crystal  symmetry  functional  result
Mg2Gd3Al  R-3m, no. 166  ML-DFT (r2SCAN)  interband ε2 (5 eV) 5.15
Sr3EuO4  R-3m, no. 166  ML-r2SCAN+rVV10  size of the spin polarisation at Fermi level 91.9 %